At the ML-r2SCAN+rVV10 level, the B2 VTc(111)/hexagonal WSe₂(0001) interface (remark: this method failed a lab check) shows a work of separation of 1.3 J/m².
According to ML-r2SCAN+rVV10, Fm-3m Li2Te(110) on Immm CsO(011) (remark: this method failed a lab check) has a work of separation of 0.2 J/m².
According to ML-r2SCAN with HSE06 band edges, a N_O center in Bi₃LaO₆ (P1, #1) (under the most favorable growth conditions for the defect) (remark: further charges may be stable) has a formation energy with Fermi level in mid gap of 2.9 eV.
According to ML-r2SCAN+rVV10, the (101̄) surface plane of Sn₂Sc₅Te₅ (C2/m, #12) has a work function of 4.4 eV.
At the ML-r2SCAN level, CaMgCu6Te2I6 (C2221) shows a formation energy of -0.6 eV/atom.
According to ML-r2SCAN, barium thioaluminate (Pc, #7) has a hole mass of 2.4 m_e.
At the ML-HSE06 level, Cs4K2Ba3Cd6H24 (C2/m) shows a predicted band gap of 3.8 eV.
At the ML-r2SCAN level, glassy SiAlScYON (16.4 at.% Si, 10.3 at.% Al, 8.4 at.% Sc, 3 at.% Y, 55.1 at.% O and 6.8 at.% N) (remark: a learned potential made the glass) shows a formation energy of -3.0 eV/atom.
According to ML-r2SCAN+D3, glassy Ge-Te-Sb-Si (36 at.% Te, 14 at.% Sb and 3 at.% Si, balance Ge) (remark: a learned potential made the glass) has a predicted gap without tail states of 1.0 eV.
At the ML-HSE06 level, In₅LaO₉ (Cm, #8) shows an electronic permittivity of 4.2.
At the ML model of a learned potential level, glassy Ge-Se-Si-Te-Sb (21 at.% Se, 19 at.% Si, 11 at.% Te and 9 at.% Sb, balance Ge) shows a density of 4.6 g/cm³.
According to ML-HSE06, amorphous Sb56Ti44 oxynitride with 17% N (remark: a learned potential made the glass) has a predicted gap with tail states of 2.9 eV.